Estimated by a model fitted to DFT

| compound | space group | case | theory | remark | result |
|---|---|---|---|---|---|
| monoclinic HfZrO4 (HZO) | Pc | hafnium-site scandium neighboring hafnium-site lanthanum, atomically ordered alloy | ML-hybrid DFT (HSE06) | - | E_bind for La_Hf (q = +1) + Sc_Hf (q = 0) ⇌ (La_Hf–Sc_Hf) (q = +1) (positive = bound) 1.07 eV |
| cubic MgO (magnesium oxide) | Fm-3m | vacancy-assisted diffusion of substitutional bromine on oxygen sites, rock-salt, charge state +1 | ML-predicted hybrid DFT (HSE06) | - | migration barrier 4.59 eV |
| monoclinic gallium(III) oxide | - | nickel in an interstitial position neighboring gallium-site copper | ML-estimated hybrid DFT (HSE06) | - | E_bind for Cu_Ga (q = -1) + Ni_i (q = +2) ⇌ (Cu_Ga–Ni_i) (q = +1) (positive = bound) 1.64 eV |
| wurtzite aluminum nitride | P6_3mc | nitrogen-site phosphorus neighboring aluminum-site manganese | estimated hybrid DFT (HSE06) | shallow levels aren't counted | E(2+/1+) - E_VBM 1.01 eV |
| alpha-aluminum oxide | - | potassium in an interstitial position neighboring aluminum-site lithium | surrogate hybrid DFT (HSE06) | - | E_bind for Li_Al (q = -2) + K_i (q = +1) ⇌ (Li_Al–K_i) (q = -1) (positive = bound) 1.49 eV |
| hexagonal SiC (silicon carbide) | P6_3mc | vacancy-assisted diffusion of substitutional tantalum on silicon sites, 4H, charge state 0 | ML-predicted DFT (r2SCAN) | - | migration barrier 4.97 eV |
| α-quartz germania | - | oxygen-site sulfur neighboring germanium-site sodium | ML-predicted hybrid DFT (HSE06) | - | E_bind for Na_Ge (q = +1) + S_O (q = +1) ⇌ (Na_Ge–S_O) (q = +2) (positive = bound) 5.36 eV |
| tetragonal SnO2 (tin dioxide) | P4_2/mnm | vacancy-assisted diffusion of substitutional manganese on tin sites, rutile, charge state -1 | surrogate DFT (r2SCAN) | - | migration barrier 3.14 eV |
| monoclinic ZrO2 | P21/c | Li on Zr's site next to Mg on Zr's site | surrogate hybrid DFT (HSE06) | shallow levels aren't counted | E(0/1-) - E_VBM 1.06 eV |
| 2H-tungsten disulfide | P6_3/mmc | tungsten vacancy neighboring tungsten-site lutetium | ML-estimated hybrid DFT (HSE06) | - | E_bind for neutral defects (positive = bound) 1.25 eV |
| cubic ZnS (zinc sulphide) | F-43m | Ni_i diffusion, zinc-blende, charge state +2 | estimated DFT (r2SCAN) | - | migration barrier 0.7 eV |
| bixbyite indium(III) oxide | - | indium-site tin neighboring indium-site cadmium | ML-hybrid DFT (HSE06) | shallow levels aren't counted | E_CBM - E(1+/0) 2.16 eV |
| zinc-blende gallium arsenide | F-43m | sodium in an interstitial position neighboring gallium-site sodium | ML-hybrid DFT (HSE06) | shallow levels aren't counted | E(0/1-) - E_VBM 0.04 eV |
| molybdenite (molybdenum disulphide) | P6_3/mmc | molybdenum-site potassium neighboring molybdenum-site boron | estimated hybrid DFT (HSE06) | - | E_bind for B_Mo (q = 0) + K_Mo (q = 0) ⇌ (B_Mo–K_Mo) (q = 0) (positive = bound) 2.2 eV |
| β-silicon nitride | - | nitrogen-site iodine neighboring silicon-site iron | surrogate hybrid DFT (HSE06) | - | E_bind for neutral defects (positive = bound) 5.32 eV |
| low quartz (silica) | - | beryllium in an interstitial position neighboring oxygen-site phosphorus | ML-estimated hybrid DFT (HSE06) | - | E_bind for neutral defects (positive = bound) 2.32 eV |
| bixbyite scandia | - | oxygen vacancy neighboring scandium-site molybdenum | estimated hybrid DFT (HSE06) | shallow levels aren't counted | E(5+/4+) - E_VBM 1.09 eV |
| diamond cubic silicon | Fd-3m | manganese in an interstitial position neighboring the vacancy | ML-predicted hybrid DFT (HSE06) | - | E_bind for V_Si (q = 0) + Mn_i (q = +1) ⇌ (V_Si–Mn_i) (q = +1) (positive = bound) 2.51 eV |
| wurtzite gallium nitride | P6_3mc | gallium-site yttrium neighboring nitrogen-site oxygen | estimated hybrid DFT (HSE06) | - | E_bind for O_N (q = +1) + Y_Ga (q = 0) ⇌ (O_N–Y_Ga) (q = +1) (positive = bound) 0.45 eV |
| rhombohedral LaAlO3 | R-3c | C on La's site next to interstitial vanadium (V, which isn't a vacancy) | ML-hybrid DFT (HSE06) | - | E_bind for C_La (q = -4) + vanadium_i (q = 0) ⇌ (C_La–vanadium_i) (q = -4) (positive = bound) 3.84 eV |
| cubic boron arsenide | F-43m | boron-site hafnium neighboring arsenic on the boron site | surrogate hybrid DFT (HSE06) | shallow levels aren't counted | E(1+/0) - E_VBM 1.81 eV |
| InGaZnO4 | P2/m | Mn on Zn's site next to S on O's site, an ordered alloy | ML-predicted hybrid DFT (HSE06) | - | E_bind for neutral defects (positive = bound) 0.07 eV |
| 2H-tungsten diselenide | P6_3/mmc | tungsten-site germanium neighboring selenium-site fluorine | ML-hybrid DFT (HSE06) | shallow levels aren't counted | E_CBM - E(0/1-) 1.24 eV |
| ZrSiO4 | I41/amd | Sb migration by the interstitial mechanism, zircon-type, charge +3 | surrogate DFT (r2SCAN) | - | migration barrier 1.31 eV |
| cubic C (carbon) | Fd-3m | substitutional fluorine dopant neighboring a substitutional aluminum dopant | ML-estimated hybrid DFT (HSE06) | shallow levels aren't counted | E(0/1-) - E_VBM 3.19 eV |
| tetragonal SrTiO3 (STO) | I4/mcm | Ni_i diffusion, tetragonal, charge state +4 | ML-DFT (r2SCAN) | - | migration barrier 2.17 eV |
| cubic ZnSe (zinc selenide) | F-43m | Ge_i diffusion, zinc-blende, charge state 0 | ML-estimated hybrid DFT (HSE06) | - | migration barrier 0.64 eV |
| orthorhombic Si2N2O (disilicon dinitride oxide) | Cmc2_1 | P_i diffusion, orthorhombic, charge state +5 | ML-estimated DFT (r2SCAN) | - | migration barrier 2.03 eV |
| zinc-blende AlAs | F-43m | Cu on Al's site next to Sn on Al's site | ML-predicted hybrid DFT (HSE06) | shallow levels aren't counted | E(1+/0) - E_VBM 0.11 eV |
| BN | F-43m | C on N's site next to Ge on B's site | estimated hybrid DFT (HSE06) | - | E_bind for C_N (q = -1) + Ge_B (q = +1) ⇌ (C_N–Ge_B) (q = 0) (positive = bound) 1.26 eV |
| cubic Y2O3 | Ia-3 | Sc on Y's site next to interstitial C | ML-hybrid DFT (HSE06) | - | E_bind for E_F = E_v + E_g/2 (positive = bound) 0.47 eV |
| cuprite (copper(I) oxide) | - | nickel in an interstitial position neighboring copper-site niobium | estimated hybrid DFT (HSE06) | shallow levels aren't counted | E(2+/1+) - E_VBM 0.92 eV |